Sb$_{57}$Ge$_{10}$Te$_{24}$S$_9$ glass by ML-r²SCAN+rVV10 (remark: a learned potential made the glass) -> energy of formation ΔE$_f$ 0.05 eV/atom
74Nb$_2$O$_5$-18Sc$_2$O$_3$-8Al$_2$O$_3$ glass (mol%) by ML-r²SCAN+rVV10 (remark: a learned potential made the glass) -> energy of formation ΔE$_f$ -3.02 eV/atom
amorphous S63P19Sn18 oxide by ML-r²SCAN+rVV10 (remark: a learned potential made the glass) -> energy of formation ΔE$_f$ -1.85 eV/atom
Si$_{0.77}$B$_{0.18}$Mg$_{0.05}$O$_{0.78}$N$_{0.72}$ glass by ML-r²SCAN+rVV10 (remark: a learned potential made the glass) -> energy of formation ΔE$_f$ -1.90 eV/atom
42.9Bi$_2$O$_3$-41.3PbO-15.9Al$_2$O$_3$ glass (mol%) by ML-r²SCAN+rVV10 (remark: a learned potential made the glass) -> energy of formation ΔE$_f$ -1.66 eV/atom
Fe$_{72}$B$_{24}$W$_4$ glass by ML-r2SCAN (remark: a learned potential made the glass) -> energy of formation ΔE$_f$ 0.04 eV/atom
Ge$_{32}$Sb$_8$Te$_{42}$S$_{18}$ glass by ML-r²SCAN+rVV10 (remark: a learned potential made the glass) -> energy of formation ΔE$_f$ -0.03 eV/atom
W$_{75}$Zr$_{14}$Mo$_{11}$ glass by ML-r2SCAN (remark: a learned potential made the glass) -> energy of formation ΔE$_f$ 0.37 eV/atom
P$_{34}$Se$_{48}$Si$_{18}$ glass by ML-r²SCAN+rVV10 (remark: a learned potential made the glass) -> energy of formation ΔE$_f$ -0.16 eV/atom
amorphous W70Zr30 by ML-r2SCAN (remark: a learned potential made the glass) -> energy of formation ΔE$_f$ 0.33 eV/atom
Fe$_{36}$Co$_{39}$B$_{25}$ glass by ML-r2SCAN (remark: a learned potential made the glass) -> energy of formation ΔE$_f$ -0.01 eV/atom
amorphous As50Al11Te39 by ML-r²SCAN+rVV10 (remark: a learned potential made the glass) -> energy of formation ΔE$_f$ -0.02 eV/atom
55Ta$_2$O$_5$-45WO$_3$ glass (mol%) by ML-r²SCAN+rVV10 (remark: a learned potential made the glass) -> energy of formation ΔE$_f$ -2.77 eV/atom
80.2Al$_2$O$_3$-19.8ZnO glass (mol%) by ML-r²SCAN+rVV10 (remark: a learned potential made the glass) -> energy of formation ΔE$_f$ -3.07 eV/atom
amorphous Ta47Sr40Nb13 oxide by ML-r²SCAN+rVV10 (remark: a learned potential made the glass) -> energy of formation ΔE$_f$ -3.19 eV/atom
amorphous Ge10Sb79Te11 by ML-r²SCAN+rVV10 (remark: a learned potential made the glass) -> energy of formation ΔE$_f$ 0.12 eV/atom
S$_{64}$Ge$_6$Te$_{30}$ glass by ML-r²SCAN+rVV10 (remark: a learned potential made the glass) -> energy of formation ΔE$_f$ 0.06 eV/atom
Si$_{68}$N$_6$H$_{26}$ glass (2.170 g/cm3) by ML-r²SCAN+rVV10 (remark: a learned potential made the glass) -> energy of formation ΔE$_f$ 0.11 eV/atom
87.6SiO$_2$-12.4Ga$_2$O$_3$ glass (mol%) by ML-r²SCAN+rVV10 (remark: a learned potential made the glass) -> energy of formation ΔE$_f$ -2.74 eV/atom
57.1La$_2$O$_3$-14.3Ta$_2$O$_5$-21.4HfO$_2$-7.1Al$_2$O$_3$ glass (mol%) by ML-r²SCAN+rVV10 (remark: a learned potential made the glass) -> energy of formation ΔE$_f$ -3.62 eV/atom
76ZrO$_2$-24ZnO glass (mol%) by ML-r²SCAN+rVV10 (remark: a learned potential made the glass) -> energy of formation ΔE$_f$ -3.30 eV/atom
amorphous Fe69Zr19Co12 by ML-r2SCAN (remark: a learned potential made the glass) -> energy of formation ΔE$_f$ 0.04 eV/atom
71.8TiO$_2$-28.2Y$_2$O$_3$ glass (mol%) by ML-r²SCAN+rVV10 (remark: a learned potential made the glass) -> energy of formation ΔE$_f$ -3.60 eV/atom
amorphous Co65B27Cr8 by ML-r2SCAN (remark: a learned potential made the glass) -> energy of formation ΔE$_f$ 0.02 eV/atom
85.2HfO$_2$-9.3Lu$_2$O$_3$-5.5ZrO$_2$ glass (mol%) by ML-r²SCAN+rVV10 (remark: a learned potential made the glass) -> energy of formation ΔE$_f$ -3.75 eV/atom
B$_{54}$C$_{42}$H$_4$ glass (1.514 g/cm3) by ML-r²SCAN+rVV10 (remark: a learned potential made the glass) -> energy of formation ΔE$_f$ 0.42 eV/atom
75.8MgO-24.2La$_2$O$_3$ glass (mol%) by ML-r²SCAN+rVV10 (remark: a learned potential made the glass) -> energy of formation ΔE$_f$ -3.17 eV/atom
55.5Al$_2$O$_3$-31.9SiO$_2$-12.6Bi$_2$O$_3$ glass (mol%) by ML-r²SCAN+rVV10 (remark: a learned potential made the glass) -> energy of formation ΔE$_f$ -2.89 eV/atom
Ca$_{26}$Ge$_{25}$Te$_{49}$ glass by ML-r²SCAN+rVV10 (remark: a learned potential made the glass) -> energy of formation ΔE$_f$ -0.57 eV/atom
75.4SnO$_2$-9.3Na$_2$O-15.3TeO$_2$ glass (mol%) by ML-r²SCAN+rVV10 (remark: a learned potential made the glass) -> energy of formation ΔE$_f$ -1.70 eV/atom
55ZnO-22WO$_3$-14SiO$_2$-9GeO$_2$ glass (mol%) by ML-r²SCAN+rVV10 (remark: a learned potential made the glass) -> energy of formation ΔE$_f$ -2.04 eV/atom
amorphous Hf36Al32La32 oxide by ML-r²SCAN+rVV10 (remark: a learned potential made the glass) -> energy of formation ΔE$_f$ -3.61 eV/atom